These calculated values have been blurred a little, so none is exact

approximate hybrid DFT (HSE06) run on m-HfO₂, fluorine–tin complex (F_O–Sn_Hf) finished: binding energy of the complex (neutral pair from neutral constituents, > 0 is attractive) = 1.2 eV
approximate hybrid DFT (HSE06) run on hexagonal GaN, scandium–vacancy complex (Sc_Ga–V_N) finished: binding energy of the complex ((Sc_Ga-V_N) (q = +3) formed from Sc_Ga (q = 0) + V_N (q = +3), > 0 is attractive) = 0.3 eV
approximate hybrid DFT (HSE06) run on baddeleyite (ZrO₂), silicon–fluorine complex (Si_Zr–Fᵢ) (remark: the host may rearrange around Si_Zr–F_i(0); Si_Zr–F_i can rearrange into a lower defect) finished: acceptor ionization energy (0/−) = 0.92 eV